Machine-learning estimates, not calculations

When Pb$_{3}$O$_{4}$(100) on La$_{2}$O$_{2}$Se(0001) is calculated with ML-r2SCAN+rVV10, the interfacial work of separation is 0.91 J m⁻².
We ran ML-r2SCAN+rVV10 on C2/m Hf2Te(001) on Pnma Ni2Si(001) and found that its interfacial work of separation is 2.19 J m⁻².
We ran ML-r2SCAN+rVV10 on K(110) on trigonal SiO$_{2}$(10$\bar{1}$0) (remark: this method failed a lab check: work of separation) and found that its interfacial work of separation is 1.86 J m⁻².
We ran ML-r2SCAN+rVV10 on Nb$_{3}$Te(100) on Ca$_{3}$BN$_{3}$(110) (remark: this method failed a lab check: work of separation) and found that its interfacial work of separation is 2.15 J m⁻².
We ran ML-r2SCAN+rVV10 on Ir$_{3}$Si(001) on Pb(100) and found that its interfacial work of separation is 2.78 J m⁻².
We ran ML-r2SCAN+rVV10 on Cr$_{2}$AlC(0001) on Na(100) and found that its interfacial work of separation is 1.26 J m⁻².
We ran ML-r2SCAN+rVV10 on Ir(111) on LuPd(100) and found that its interfacial work of separation is 5.02 J m⁻².
We ran ML-r2SCAN+rVV10 on LaMg$_{2}$(100) on HfS$_{2}$(0001) (remark: this method failed a lab check: work of separation) and found that its interfacial work of separation is 1.26 J m⁻².
When Ag$_{2}$O(100) on Sc$_{2}$Si$_{2}$O$_{7}$(010) is calculated with ML-r2SCAN+rVV10, the interfacial work of separation is 1.62 J m⁻².
We ran ML-r2SCAN+rVV10 on HfTe$_{2}$(0001) on CuGaSe$_{2}$(101) (remark: this method failed a lab check: work of separation) and found that its interfacial work of separation is 0.23 J m⁻².
We ran ML-r2SCAN+rVV10 on TaNi$_{3}$(100) on TmMg(110) and found that its interfacial work of separation is 3.65 J m⁻².
When P63/m Nb3Se4(10-10) on P-4m2 AlInAs2(100) [zincblende (110)] is calculated with ML-r2SCAN+rVV10 (remark: this method failed a lab check: work of separation), the interfacial work of separation is 0.92 J m⁻².
We ran ML-r2SCAN+rVV10 on RbDyO$_{2}$(0001) on MgSiAs$_{2}$(100) and found that its interfacial work of separation is 0.38 J m⁻².
When B-terminated Ta$_{2}$B(001) (CuAl2 structure) covered by CoAl(110) is calculated with ML-r2SCAN+rVV10 (remark: this method has passed no lab check, and failed one on pairs that react), the interfacial work of separation is 4.2 J m⁻².
When Ti$_{2}$O(0001) on Zr$_{2}$InN(0001) is calculated with ML-r2SCAN+rVV10, the interfacial work of separation is 4.11 J m⁻².
When SnO$_{2}$(100) on LaScO$_{3}$(100) is calculated with ML-r2SCAN+rVV10, the interfacial work of separation is 2.35 J m⁻².
We ran ML-r2SCAN+rVV10 on CaGeN$_{2}$(001) on SiS$_{2}$(110) and found that its interfacial work of separation is 0.38 J m⁻².
We ran ML-r2SCAN+rVV10 on Ag(110) on Li(110) and found that its interfacial work of separation is 1.89 J m⁻².
We ran ML-r2SCAN+rVV10 on Nb$_{2}$GaC(0001) on RuTe$_{2}$(100) (remark: this method failed a lab check: work of separation) and found that its interfacial work of separation is 2.83 J m⁻².
We ran ML-r2SCAN+rVV10 on NdHg(111) on CrO$_{2}$(110) and found that its interfacial work of separation is 3.25 J m⁻².
We ran ML-r2SCAN+rVV10 on Ru$_{5}$Si$_{3}$(010) on GaSe(0001) (P6$_{3}$/mmc) (remark: this method failed a lab check: work of separation) and found that its interfacial work of separation is 0.76 J m⁻².
When P-3m1 MgI2(0001) on Pca21 HfO2(100) is calculated with ML-r2SCAN+rVV10, the interfacial work of separation is 0.3 J m⁻².
When V$_{3}$Ge(111) on ScNi$_{2}$(100) is calculated with ML-r2SCAN+rVV10, the interfacial work of separation is 4.03 J m⁻².
When Lu(10$\bar{1}$0) on MgAl$_{2}$C$_{2}$(0001) is calculated with ML-r2SCAN+rVV10 (remark: this method failed a lab check: work of separation), the interfacial work of separation is 2.22 J m⁻².